Approximate values: calculated results with some random noise added.

Property: metastable transition level below conduction band (+2/+1); system: Cl on O's site next to Ge on Ga's site in beta-Ga2O3 (C2/m); approximate HSE06 hybrid DFT value: -0.50 eV.
Applied to Mg-vacancy-assisted migration of Mg-site Al in MgO (-1 charge state), approximate r2SCAN meta-GGA gives the migration barrier (in all three dimensions) as about 2.61 eV.
The approximate r2SCAN meta-GGA functional places the binding energy (positive if they attract) (Ca_Zr(-2) + Mg_Zr(0) → Ca_Zr–Mg_Zr(-2)) for the complex formed by a Mg atom occupying a Zr lattice site and a Ca atom occupying a Zr lattice site in baddeleyite (ZrO₂) (remark: the host may rearrange around Ca_Zr–Mg_Zr(-2)) at 0.4 eV.
The table lists the approximate r2SCAN meta-GGA activation energy of diffusion for W-vacancy-assisted migration of W-site Nb in W as about 5.38 eV.
Checked the approximate r2SCAN meta-GGA metastable transition level above valence band (+4/+3) for the complex formed by a Nb atom occupying a Sn lattice site and a N atom occupying an O lattice site in tetragonal rutile SnO₂ and got about -0.74 eV.
For C migration by the interstitial mechanism in HfSiO4 (I41/amd, zircon-type, charge +4), the migration barrier (along [0 0 1]) at the approximate r2SCAN meta-GGA level of theory is 2.18 eV.
